Surrogate-model predictions.

[ML-DFT-r2SCAN] Au host with Y solute at T = 600 K: free energy of segregation to grain boundaries = -0.43 eV
[ML-r²SCAN with HSE06 band edges] ordered Mg0.25Zn0.75O (Pmn2_1), Li on the Zn site (LiZn), at the defect's most favorable μ limit (remark: further charges may be stable): formation energy with Fermi level in mid gap = 0.84 eV
[ML-r²SCAN+rVV10] cubic YZn (111)/C15 LuIr2 (111) stack (remark: this method failed a lab check): work of separation = 4.29 J/m²
[ML-r²SCAN and r²SCAN+rVV10] AgAlGeTe4 (I-4): static dielectric constant = 12.4
[ML-HSE06 + SOC] Si/In0.1875Ga0.8125As0.625P0.375 on AlP(110) (remark: this method failed a lab check): hole barrier from the first layer into the second = -0.34 eV
[ML-r²SCAN+rVV10] Rh (111)/WSSe monolayer (S side down) contact: unrelaxed work of separation = 1.43 J/m²
[ML-DFT-HSE06] SrAg2In (P63/mmc): predicted band gap = 0.00 eV
[an ML model of a dielectric-dependent hybrid + SOC] β-AlGaO3/β-In0.5Al0.5GaO3 interface on β-Al0.75In0.5Ga0.75O3(001) (remark: this method failed a lab check): hole barrier from the first layer into the second = -0.25 eV
[an ML model of the study of a defect (r²SCAN, against HSE06's band edges)] MgCdSi2As4 (I-4), Ti interstitial defect (Ti_i) (remark: further charges may be stable): defect's formation energy in mid-gap, under the growth that favours it = 2.70 eV
[ML-DFT-r2SCAN] YbAu4Cd (F-43m): plasma frequency = 4.13 eV
[ML-r²SCAN+rVV10] CsTlCdS3 (Cc): shear modulus = 10.5 GPa
[ML-DFT-r2SCAN] ZrNb8 (P-31m): plasma frequency = 6.05 eV
[ML-r²SCAN with HSE06's shift] amorphous Ge31Se49Te20 (remark: a learned potential made the glass; this method failed a lab check): predicted Tauc gap = 1.11 eV
[ML-DFT-r2SCAN] Sr2Ni3(110) slab (Cmce): work function = 2.50 eV
[ML-DFT-HSE06] KLaAlNiBi2 (Cc): predicted band gap = 0.10 eV
[ML-HSE06 + SOC] In0.5625Al0.1875Ga0.25P/Ga0.875In0.125As interface on GaAs(001) (remark: this method failed a lab check): hole barrier from the first layer into the second = -0.61 eV